Estimated by a model fitted to DFT

ML-predicted HSE06 run on monoclinic HfO2, complex of the vanadium interstitial and a lutetium-for-hafnium substitution (remark: shallow levels aren't counted) finished: transition level below conduction band (0/-1) = 1.44 eV
surrogate HSE06 run on HfSiO4 in I41/amd, (Na_Si + B_Si) complex (remark: shallow levels aren't counted) finished: transition level below conduction band (-2/-3) = 4.26 eV
surrogate HSE06 run on θ-Al2O3 in C2/m, S on O's site next to W on Al's site (remark: shallow levels aren't counted) finished: transition level below conduction band (+2/+1) = 3.89 eV
ML-HSE06 run on monoclinic ZrO2 in P21/c, Zn on Zr's site next to interstitial F (remark: shallow levels aren't counted) finished: transition level below conduction band (0/-1) = 4.16 eV